Neural-network predictions for known or invented materials (not first-principles results):

Formula, Theory, Remark, Work of separation [J/m²]
Rh(111) on VSi2(11−21) (C40 structure), ML-r2SCAN+rVV10, this method failed a lab check, 4.93
RuAl(110) on In2O3(01−12) (corundum structure), ML-r2SCAN+rVV10, this method failed a lab check, 2.21
Fe(110) coating on KCl(001), ML-r2SCAN+rVV10, this method failed a lab check, 0.45
Nb(110) coating on WO2(111), ML-r2SCAN+rVV10, this method failed a lab check, 2.87